Estimates, from a fitted model

For each compound: ML-estimated band gap [eV]; ML-estimated mean atomic volume [Å³]
CdSe0.25S0.75O4 | 5.2, 12.61
Pmn21 Fe0.05Cu2.95PS4 | 2.1, 17.68
CrFe(BO₃)₂ | 2.4, 8.89
RbAlS₃ | 3.1, 26.6
Gd₃YbO₆ | 4.6, 15.21
Rb₃Cs(TeO₄)₂ | 3.8, 20.2
Cu₀.₉Co₀.₁H₁₀SO₉ | 3.5, 8.74
BaAg₁.₉₂Li₀.₀₈GeS₄ | 2.1, 23.4
KCe₂CuSe₄ | 1.6, 27.3
Cs2F4Zn | 7.5, 20.2
RbBr₀.₉Cl₀.₁ (Fm3̄m, cubic) | 7.0, 40.4
Li10Cu2Sb4S13 | 1.7, 19.40
Rh₁.₈Al₀.₂O₃ | 1.5, 10.29
MgBr₀.₄Cl₁.₆ | 7.0, 23.2
SbPb₂I₄Br₃ | 2.2, 37.8
Zn₁.₈Ni₀.₂V₂O₇ | 2.3, 12.65